A fitted model's guesses for real and hypothetical materials (not simulated directly):

When a Mo-on-Cu substitution (MoCu) in Cu₂SiTe₂Se (space group Cmc2₁) is calculated with ML-r2SCAN, against HSE06's band edges, the ionization energy of the deepest defect level, measured from the nearer band edge is 0.39 eV.
When a Cl-on-O substitution (ClO) in La₂Mg₇Zr₈O₂₆ (space group Pc) is calculated with ML-r2SCAN, against HSE06's band edges, the ionization energy of the deepest defect level, measured from the nearer band edge is 1.1 eV.